Estimated by a model fitted to DFT

Interstitial F diffusion in Al2O3 (C2/m) (θ-phase, charge +1) was studied in surrogate r2SCAN, where its kinetic barrier to long-range diffusion equals 1.35 eV.
Interstitial Nb diffusion in SnO (P4/nmm) (tetragonal, charge +2) was studied in estimated r2SCAN, where its diffusion barrier equals 1.21 eV.